{"formula": "GaAl2P3", "sg": "Cc", "xc": "ML-r2SCAN+rVV10 and r2SCAN", "maximum energy harvesting figure of merit [GPa]": 0.00}
{"formula": "Ba4YSc2InS10", "sg": "Cmc21", "xc": "ML-DFT-r2SCAN", "maximum energy harvesting figure of merit [GPa]": 0.45}
{"formula": "CdLaON", "sg": "Pca21", "xc": "ML-DFT-r2SCAN", "maximum energy harvesting figure of merit [GPa]": 18.45}
{"formula": "Rb3SbO3", "sg": "P213", "xc": "ML-DFT-r2SCAN", "maximum energy harvesting figure of merit [GPa]": 0.03}
{"formula": "Nb3Bi2Te5", "sg": "I-43m", "xc": "ML-DFT-r2SCAN", "maximum energy harvesting figure of merit [GPa]": 0.00}
{"formula": "Be5Al5Ag5S9O6", "sg": "Cm", "xc": "ML-DFT-r2SCAN", "maximum energy harvesting figure of merit [GPa]": 1.84}
{"formula": "MgCd2BeSe4", "sg": "I-4", "xc": "ML-r2SCAN+rVV10 and r2SCAN", "maximum energy harvesting figure of merit [GPa]": 0.53}
{"formula": "SrAg2GeSe2O2", "sg": "C2", "xc": "ML-r2SCAN+rVV10 and r2SCAN", "maximum energy harvesting figure of merit [GPa]": 2.16}
{"formula": "MgHg2As5", "sg": "I-43m", "xc": "ML-r2SCAN+rVV10 and r2SCAN", "maximum energy harvesting figure of merit [GPa]": 0.23}
{"formula": "SrAcGa3O7", "sg": "Cmm2", "xc": "ML-DFT-r2SCAN", "maximum energy harvesting figure of merit [GPa]": 2.77}
{"formula": "CrSiSbO6", "sg": "P42nm", "xc": "ML-r2SCAN+U and HSE06", "maximum energy harvesting figure of merit [GPa]": 0.07}
{"formula": "Zn4Te2SeS", "sg": "I-42m", "xc": "ML-r2SCAN+rVV10 and r2SCAN", "maximum energy harvesting figure of merit [GPa]": 0.00}